# Surrogate-model predictions

melt-quenched amorphous Ge₃₂Si₂₉Te₂₀Se₁₉
functional: ML-HSE06 hybrid DFT
remark: a learned potential made the glass
estimated energy gap excluding band tails: 1.61 eV

amorphous Sr55Si37Ti8 oxide
functional: ML-HSE06 hybrid DFT
remark: a learned potential made the glass
estimated gap with tail states: 4.91 eV

melt-quenched amorphous Al₀.₇₅Y₀.₁₉La₀.₀₆O₁.₅
functional: ML-HSE06 hybrid DFT
remark: a learned potential made the glass
estimated gap with tail states: 5.29 eV

amorphous Si69Al31 oxynitride with 28% N
functional: ML-HSE06 hybrid DFT
remark: a learned potential made the glass
estimated gap with tail states: 4.75 eV

melt-quenched amorphous SiO₂-Sc₂O₃-Al₂O₃ (23.1 mol% Sc₂O₃ and 12.9 mol% Al₂O₃, balance SiO₂)
functional: ML-r2SCAN meta-GGA
remark: a learned potential made the glass
estimated gap with tail states: 4.28 eV

amorphous Ga30Ge10Si7Se29Te24
functional: ML-r²SCAN+D3
remark: a learned potential made the glass
estimated energy gap excluding band tails: 1.57 eV

melt-quenched amorphous Y₂O₃-SiO₂-TiO₂ (35.1 mol% Y₂O₃ and 9.5 mol% TiO₂, balance SiO₂)
functional: ML-r2SCAN meta-GGA
remark: a learned potential made the glass
estimated gap with tail states: 3.65 eV

melt-quenched amorphous Ge₅₈Se₃₅S₄As₃
functional: ML-r²SCAN+D3
remark: a learned potential made the glass
estimated energy gap excluding band tails: 1.31 eV

melt-quenched amorphous S₄₉Te₂₇As₂₄
functional: ML-HSE06 hybrid DFT
remark: a learned potential made the glass
estimated energy gap excluding band tails: 1.94 eV

melt-quenched amorphous Te₇₅Se₁₄Ge₆Sb₅
functional: ML-r²SCAN+D3
remark: a learned potential made the glass
estimated energy gap excluding band tails: 0.93 eV

amorphous Si74La14Al12 oxide
functional: ML-r2SCAN meta-GGA
remark: a learned potential made the glass
estimated gap with tail states: 4.44 eV

melt-quenched amorphous La₀.₅₉Si₀.₂₇Y₀.₁₄OxNy (N/(N+O) = 0.23)
functional: ML-r2SCAN meta-GGA
remark: a learned potential made the glass
estimated gap with tail states: 3.05 eV

melt-quenched amorphous Ge₀.₄Te₀.₁S₀.₅
functional: ML-r²SCAN+D3
remark: a learned potential made the glass
estimated energy gap excluding band tails: 1.72 eV

melt-quenched amorphous Al₂O₃-La₂O₃-SiO₂ (33.9 mol% La₂O₃ and 16.5 mol% SiO₂, balance Al₂O₃)
functional: ML-r2SCAN meta-GGA
remark: a learned potential made the glass
estimated gap with tail states: 4.20 eV

amorphous As26Sb16Se49Te9
functional: ML-r²SCAN+D3
remark: a learned potential made the glass
estimated energy gap excluding band tails: 1.46 eV

melt-quenched amorphous S₆₁Si₂₂Ge₁₇
functional: ML-HSE06 hybrid DFT
remark: a learned potential made the glass
estimated energy gap excluding band tails: 3.07 eV